Within ML-r²SCAN on a learned potential's paths, Va<sub>O</sub> migration in BaTiO<sub>3</sub> (R3, rhombohedral) (path: the easiest) is found to have a barrier height for migration of 0.47 eV.
Within ML-HSE06 with spin–orbit coupling, the interface of Hg<sub>x</sub>Mg<sub>1−x</sub>S (x = 0.125) with magnesium sulfide, pseudomorphic on Ge(110) (remark: this method failed a lab check) is found to have a conduction band offset E<sub>c</sub>(MgS) − E<sub>c</sub>(Hg<sub>0.125</sub>Mg<sub>0.875</sub>S) of 0.70 eV.
Within ML-r²SCAN+rVV10 with HSE06 band edges, vanadium(110) deposited on aluminum nitride (10−10) is found to have a Schottky barrier height for electrons of 2.60 eV.
FeYF<sub>5</sub> (C2/c, monoclinic) was studied in ML-r²SCAN+U (remark: without LO-TO splitting), where its highest Γ-point phonon frequency equals 546 1/cm.
Within ML-r²SCAN, amorphous SiO<sub>2</sub>/HfO<sub>2</sub> with a mixed-oxide dipole layer (75% Pm, 25% Sn) (remark: a learned potential made the glass; this method failed a lab check; the HfO2 is largely crystalline) is found to have a shift in threshold voltage of -0.437 V.
calcium-tellurium-selenium glass (23 at.% Ca, 17 at.% Te and 60 at.% Se) was studied in ML-r²SCAN+rVV10 (remark: a learned potential made the glass), where its Young's modulus (Y) equals 24.2 GPa.
Within ML-r²SCAN on a learned potential's paths, Mg migration by the interstitial mechanism in Pb2MgO3 (Pnma) (charge: 1, path: the easiest) is found to have a barrier height for migration of 0.73 eV.
YbGa<sub>6</sub> (P4/nbm, tetragonal) was studied in ML-r²SCAN, where its formation energy per atom equals -0.33 eV atom⁻¹.
titanium trialuminide (112) [I4/mmm] deposited on CuRhO<sub>2</sub>(01-12) [R-3m] was studied in ML-r²SCAN+rVV10 with HSE06 band edges (remark: this method failed a lab check), where its Schottky barrier height for electrons equals 1.09 eV.
Co<sub>2</sub>FeAl(110) [Fm-3m]/magnesium fluoride (100) [P4<sub>2</sub>/mnm] was studied in ML-r²SCAN+rVV10 (remark: this method failed a lab check), where its ideal work of separation equals 0.47 J/m².
The (041) facet of Ca<sub>2</sub>FeO<sub>4</sub> (Pbam, orthorhombic) (from the bulk band edges) was studied in ML-HSE, where its ionization energy equals 5.39 eV.
Within ML-r²SCAN, amorphous SiO<sub>2</sub>/HfO<sub>2</sub> with a mixed-oxide dipole layer (75% Cs, 25% Gd) (remark: a learned potential made the glass; this method failed a lab check; the HfO2 is largely crystalline) is found to have a shift in threshold voltage of -1.772 V.
YSc<sub>4</sub>In<sub>5</sub> (R32, rhombohedral) was studied in ML-r²SCAN, where its plasma frequency ω<sub>p</sub> equals 3.18 eV.
Within ML-r²SCAN, the crystalline cobalt monocarbide/alumina interface (remark: a learned potential made the glass; this method failed a lab check) is found to have an eWF of 4.50 eV.
Pb<sub>3</sub>Fe<sub>3</sub>WO<sub>6</sub>(PO<sub>4</sub>)<sub>2</sub> (P321, trigonal) was studied in ML-r²SCANh, where its formation energy per atom equals -1.98 eV atom⁻¹.
silicon-antimony-tellurium-sulfur glass (18 at.% Si, 26 at.% Sb, 50 at.% Te and 6 at.% S) was studied in an ML model of a learned potential, where its density equals 4.87 g/cm³.
MgFeF4 (Cmmm) was studied in ML-r²SCAN+U and HSE06, where its static relative permittivity equals 5.96.
C<sub>4</sub>H<sub>12</sub>GaNSe<sub>5</sub> (Cc, monoclinic) was studied in ML-r²SCAN+rVV10, where its hole effective mass equals 4.1 m_0.
Within ML-r²SCAN, Sc<sub>3</sub>Co (P4/mmm, tetragonal) is found to have a bulk modulus of 66 GPa.
Within ML-r²SCAN, BaCaRh<sub>4</sub>As<sub>4</sub> (Cmmm, orthorhombic) is found to have a bulk modulus of 83 GPa.
amorphous La58Zr34Pb8 oxide was studied in ML-r²SCAN (remark: a learned potential made the glass), where its total dielectric constant (electronic + ionic) equals 25.6.
Within ML-r²SCAN+rVV10 with HSE06 band edges, Fm-3m Pb(100) on I-42d SiO2(001) (remark: this method failed a lab check) is found to have a Schottky barrier height for electrons of 3.25 eV.
Within ML-r²SCAN+rVV10, germanium-tellurium-selenium glass (8 at.% Ge, 8 at.% Te and 84 at.% Se) (remark: a learned potential made the glass) is found to have a Young's modulus (Y) of 12.7 GPa.
Within ML-r²SCAN, Sc4Re2Hg8Pb (P-3m1) is found to have a bulk modulus of 84 GPa.